Rough figures, taken from calculations and perturbed at random

Calculations on Bi at a substitutional site adjacent to P at a substitutional site in Si-I with approximate HSE06 yield a binding energy (positive if they attract) (Bi_Si(0) + P_Si(+1) → Bi_Si–P_Si(+1)) of -0.11 eV.